{"compound": "CaHfSi2O7", "space_group": "C2", "system": "Hf_{Si} center", "method": "ML-r2SCAN with HSE06 band edges", "remark": "further charges may be stable", "acceptor ionization energy (0/1-) [eV]": 6.44}
{"compound": "amorphous Si0.39Sc0.32Ta0.2Al0.09O1.31N0.39", "method": "ML-HSE06", "remark": "a learned potential made the glass", "estimated gap with tail states [eV]": 4.04}
{"compound": "Sr3Sn7", "space_group": "Cmmm", "method": "ML-r2SCAN", "room-temperature resistivity [uOhm cm]": 64}
{"compound": "NbNS(110) surface", "space_group": "P213", "method": "ML-r2SCAN", "VBM depth below vacuum [eV]": 6.40}